Estimated by a model fitted to DFT

[ML-estimated r2SCAN+rVV10] Fm-3m Co(111) on I4/mmm OsAl2(001) (remark: this method failed a lab check: work of separation): work of separation (WoS) = 3.49 J m⁻²
[ML-estimated r2SCAN+rVV10] I4/mmm HfH2(101) on Fm-3m SrF2(111) (remark: this method failed a lab check: work of separation): work of separation (WoS) = 0.46 J m⁻²
[ML-estimated r2SCAN+rVV10] SbI₃(0001)/GaP(111)A junction: work of separation (WoS) = 0.78 J m⁻²
[ML-estimated r2SCAN+rVV10] ZrRu(100)/Pd₃S(001) junction: work of separation (WoS) = 4.64 J m⁻²
[ML-estimated r2SCAN+rVV10] Na(110) on top of Al-ended aluminium diboride-structured AlB₂(0001) (remark: this method has passed no lab check, and failed one on pairs that react): interfacial cleavage energy = 0.95 J m⁻²
[ML-estimated r2SCAN+rVV10] W₂B(001)/SrMoO₄(001) junction (remark: this method failed a lab check: work of separation): work of separation (WoS) = 1.82 J m⁻²
[ML-estimated r2SCAN+rVV10] LiBr(110)/ZnO(11-20) junction: work of separation (WoS) = 0.57 J m⁻²
[ML-estimated r2SCAN+rVV10] Fm-3m Rb2Se(111) on P3121 GaPO4(10-12): work of separation (WoS) = 0.67 J m⁻²